Estimated by a model fitted to DFT

1. Cmcm YGe3(010) on P63/mmc Tc(10-10): ML-r2SCAN+rVV10 W_sep 4.11 J m-2
2. Co2MnAl(111) (Fm-3m) on a Cr(100) (Im-3m) substrate: ML-r2SCAN+rVV10 W_sep 4.38 J m-2
3. Cu2CdSnS4(001) (I-42m) on a Cu2WS4(001) (I-42m) substrate: ML-r2SCAN+rVV10 W_sep 0.41 J m-2
4. ScNi2(111) (Fd-3m) on a GaSb(110) (F-43m) substrate: ML-r2SCAN+rVV10 (remark: this method failed a lab check: work of separation) W_sep 2.32 J m-2
5. CuAl2(101) (I4/mcm) on a ScPd3(100) (Pm-3m) substrate: ML-r2SCAN+rVV10 W_sep 3.67 J m-2
6. TaN(10-10) (P-62m) on a Co(10-11) (P6_3/mmc) substrate: ML-r2SCAN+rVV10 W_sep 3.79 J m-2
7. Ta2N(11-2-1) (P-31m) on a ThRh3(100) (Pm-3m) substrate: ML-r2SCAN+rVV10 W_sep 5.18 J m-2
8. Ag(110) (Fm-3m) on a BaTiO3(010) (Amm2) substrate: ML-r2SCAN+rVV10 (remark: this method failed a lab check: work of separation) W_sep 0.9 J m-2
9. CaZrO3(100) (Pnma) on a ZnAl2O4(110) (Fd-3m) substrate: ML-r2SCAN+rVV10 W_sep 2.94 J m-2
10. P21/c SrBiO3(011) on Pn-3m Cu2O(111): ML-r2SCAN+rVV10 W_sep 1.38 J m-2
11. ZnGeN2(100) (Pna2_1) on a MgSiN2(100) (Pna2_1) substrate: ML-r2SCAN+rVV10 W_sep 4.39 J m-2
12. RuAl(110) on IrO2(100) (rutile structure): ML-r2SCAN+rVV10 (remark: this method has passed no lab check, and failed one on pairs that react) W_sep 3.57 J m-2
13. YGa2(0001) (P6/mmm) on a LaPb3(100) (Pm-3m) substrate: ML-r2SCAN+rVV10 W_sep 2.18 J m-2
14. PtGe2(110) (Pnnm) on a Ni3Sn4(001) (C2/m) substrate: ML-r2SCAN+rVV10 W_sep 1.67 J m-2
15. V(110) on top of C40-type NbSi2(11−21): ML-r2SCAN+rVV10 (remark: this method has passed no lab check, and failed one on pairs that react) W_sep 4.69 J m-2
16. CuPN2(101) (I-42d) on a BaTiO3(100) (P4mm) substrate: ML-r2SCAN+rVV10 W_sep 1.33 J m-2
17. P6/mmm TiB2(10-11) on P6/mmm AlB2(10-11): ML-r2SCAN+rVV10 W_sep 4.99 J m-2
18. CdSnP2(100) (I-42d) on a PbS(100) (Fm-3m) substrate: ML-r2SCAN+rVV10 W_sep 0.4 J m-2
19. W5Si3(100) (I4/mcm) on a Nb3S4(10-10) (P6_3/m) substrate: ML-r2SCAN+rVV10 W_sep 2.13 J m-2
20. C2/m Sb2AsS2(20-1) on R-3 CaSnF6(01-12): ML-r2SCAN+rVV10 W_sep 0.26 J m-2
21. YSe(100) (Fm-3m) on a LaOF(101) (P4/nmm) substrate: ML-r2SCAN+rVV10 (remark: this method failed a lab check: work of separation) W_sep 0.9 J m-2
22. CoPt(100) (P4/mmm) on a TiAl(110) (P4/mmm) substrate: ML-r2SCAN+rVV10 W_sep 4.82 J m-2
23. Pt(100) (Fm-3m) on a Pd20Te7(01-12) (R-3) substrate: ML-r2SCAN+rVV10 W_sep 3.12 J m-2
24. Zr3AlN(001) (Cmcm) on a LaPd3(110) (Pm-3m) substrate: ML-r2SCAN+rVV10 W_sep 3.6 J m-2
25. Pm-3m CuAu3(100) on F-43m ZnSe(100): ML-r2SCAN+rVV10 (remark: this method failed a lab check: work of separation) W_sep 1.41 J m-2
26. P42/mnm RuO2(100) on F-43m BP(100): ML-r2SCAN+rVV10 (remark: this method failed a lab check: work of separation) W_sep 3.57 J m-2
27. AuSn4(001) (Ccce) on a W(100) (Im-3m) substrate: ML-r2SCAN+rVV10 W_sep 3.25 J m-2
28. ZrB12(110) (Fm-3m) on a Ti3AlC2(0001) (P6_3/mmc) substrate: ML-r2SCAN+rVV10 W_sep 5.35 J m-2
29. P63/mmc Ta2GaC(0001) on I4/mcm Pt3Ge(101): ML-r2SCAN+rVV10 W_sep 5.35 J m-2
30. ZrB2(0001) (P6/mmm) on a Rb3AuO(110) (Pm-3m) substrate: ML-r2SCAN+rVV10 (remark: this method failed a lab check: work of separation) W_sep 0.67 J m-2
31. PrHg(110) (Pm-3m) on an AgCl(110) (Fm-3m) substrate: ML-r2SCAN+rVV10 (remark: this method failed a lab check: work of separation) W_sep 1.87 J m-2
32. Co2FeSi(100) (Fm-3m) on a PrMg(110) (Pm-3m) substrate: ML-r2SCAN+rVV10 W_sep 2.92 J m-2